Machine-learning estimates, not calculations

When Fm-3m Au(100) on F-43m AgI(100) is calculated with ML-estimated r2SCAN+rVV10 (remark: this method failed a lab check: work of separation), the interfacial work of separation is 0.86 J m-2.

When Cu$_2$SnTe$_3$(010) on hafnium trisulfide (001) is calculated with ML-estimated r2SCAN+rVV10 (remark: this method failed a lab check: work of separation), the interfacial work of separation is 0.23 J m-2.

We ran ML-estimated r2SCAN+rVV10 on Pnnm NiSb2(010) on Pca21 ZrO2(210) (remark: this method failed a lab check: work of separation) and found that its interfacial work of separation is 0.63 J m-2.

When ruthenium aluminide (110) on zinc orthostannate (001) [spinel (100)] is calculated with ML-estimated r2SCAN+rVV10 (remark: this method failed a lab check: work of separation), the interfacial work of separation is 1.95 J m-2.

When BBO(11-20) on Ca$_2$PI(0001) is calculated with ML-estimated r2SCAN+rVV10, the interfacial work of separation is 0.4 J m-2.

We ran ML-estimated r2SCAN+rVV10 on c-BN(100) on CsCuO(100) and found that its interfacial work of separation is 1.23 J m-2.

We ran ML-estimated r2SCAN+rVV10 on BaAg$_2$(011) on lutetium orthovanadate (100) (remark: this method failed a lab check: work of separation) and found that its interfacial work of separation is 0.89 J m-2.

We ran ML-estimated r2SCAN+rVV10 on LaPb$_3$(100) on Zr$_3$GeO$_8$(001) (remark: this method failed a lab check: work of separation) and found that its interfacial work of separation is 1.81 J m-2.

When indium(110) on nickel disilicide (111) is calculated with ML-estimated r2SCAN+rVV10, the interfacial work of separation is 1.41 J m-2.

When vanadium(110) on Zr$_2$Se(010) is calculated with ML-estimated r2SCAN+rVV10, the interfacial work of separation is 3.5 J m-2.

When diiridium phosphide (100) on dititanium carbide (100) is calculated with ML-estimated r2SCAN+rVV10, the interfacial work of separation is 5.18 J m-2.

When a vanadium(110)/SrO-terminated cubic perovskite-structured strontium titanate (001) stack is calculated with ML-estimated r2SCAN+rVV10 (remark: this method failed a lab check: a work of adhesion's change between two substrates), the interfacial work of separation is 1.44 J m-2.